Estimates, from a fitted model

Re: ML-estimated formation enthalpy of ZrSnO$_4$
It's -2.87 eV/atom.
NdS$_{11}$'s ML-estimated formation energy is -0.42 eV/atom.
Typical value at room temperature, ML-estimated formation enthalpy of Ba1.764H2.529Br0.2I0.8: -1.17 eV/atom
Right, the ML-estimated ΔH_f of CoPb is 0.11 eV/atom.
LiLa$_4$TcO$_{10}$ is known to have a room-temperature ML-estimated enthalpy of formation from the elements of -3.1 eV/at..
Among its properties, ScGa$_2$Pd$_2$ (I4/mmm, no. 139) has an ML-estimated formation enthalpy of -0.9 eV/atom.
Keep in mind that the ML-estimated heat of formation of Cs$_3$F$_9$SnSr is -3.27 eV/atom.